Surrogate-model predictions for possibly hypothetical materials (not calculations)

According to ML-r2SCAN, the (112) surface of LaMgScGaO<sub>6</sub> [Cmcm] has a surface energy per unit area of 0.87 J/m2. According to ML-r2SCAN+rVV10, the (001) surface of SrAu<sub>2</sub>S<sub>2</sub> (strontium gold sulfide) [I4<sub>1</sub>/amd] has a surface energy per unit area of 0.67 J/m2. At the ML-r2SCAN level, Ti<sub>2</sub>CrAu<sub>3</sub> intermetallic [P4/mmm] shows a plasma energy ħω_p of 4.05 eV. According to ML-r2SCAN, ThSiO<sub>4</sub> [I4<sub>1</sub>/amd] has an effective mass (holes) of 2.09 m_e. At the ML-r2SCAN+rVV10 level, bilayer Ga2TeS (remark: this method failed a lab check) shows a work of separation of 0.240 J/m2. At the ML-r2SCAN+rVV10 level, amorphous La57Sc43 oxide (remark: a learned potential made the glass) shows a density of 5.44 g/cm³. At the ML-r2SCAN+U level, CaSi<sub>7</sub>Sn<sub>3</sub>O<sub>23</sub> [P4<sub>1</sub>22] shows an incompressibility of 84 GPa. According to ML-r2SCAN, Y<sub>2</sub>ZrO<sub>5</sub> (yttrium zirconium oxide) [Ccc2] has a formation energy of -3.80 eV per atom. According to ML-r2SCAN+rVV10, Sr<sub>4</sub>P<sub>2</sub>O [I4mm] has a CBM effective mass of 0.34 m_e. At the ML-r2SCAN level, Ba<sub>7</sub>Nb<sub>4</sub>In<sub>2</sub>Se<sub>4</sub>O<sub>16</sub> [P2<sub>1</sub>/c] shows a static relative permittivity of 32.1. At the ML-r2SCAN level, ZrB<sub>2</sub>/AlGaAs<sub>2</sub>(001) shows a specific interfacial energy of 1.58 J/m2. According to ML-r2SCAN+rVV10, a neutral missing Ag atom (V<sub>Ag</sub>) in AgMgTe<sub>2</sub> (silver magnesium telluride) [Amm2] (Ag-rich) has an energy of formation of 0.44 eV. At the ML-r2SCAN+rVV10 level, the (211) surface of SrLa<sub>7</sub>Ga<sub>7</sub>SiPd<sub>8</sub> [P4/mmm] shows a vacuum work function of 3.20 eV. According to ML-r2SCAN, the (100) surface of La<sub>3</sub>NI<sub>3</sub> [I4<sub>1</sub>32] has a r²SCAN adsorption energy of Cl of -2.78 eV. According to ML-r2SCAN, alpha-Li<sub>3</sub>N has a CBM effective mass of 0.34 m_e. According to ML-r2SCAN+rVV10, CoTa<sub>3</sub>O<sub>9</sub> (cobalt tantalum oxide) [P2<sub>1</sub>/m] has an incompressibility of 169 GPa.